A fitted model's guesses for real and hypothetical materials.

We ran ML-HSE06 with spin–orbit coupling on the InGaAs (87.5% In)/AlAsSb (62.5% Sb) heterojunction, pseudomorphic on InAs(001) (remark: this method failed a lab check) and found that its conduction-band offset (second layer minus the first layer) is 1.14 eV.

When intermetallic Pb5Ga2Sn4 (P2/m, no. 10) is calculated with ML-r²SCAN, the ωp is 5.79 eV.

We ran ML-HSE06 on EuClF (P4/nmm) and found that its estimated band-gap energy is 3.37 eV.

When In0.375Ga0.625As0.8125P0.1875/In0.1875Al0.0625Ga0.75Sb on Ge(110) is calculated with ML-HSE06 with spin–orbit coupling (remark: this method failed a lab check), the valence-band offset (first layer minus the second layer) is -1.14 eV.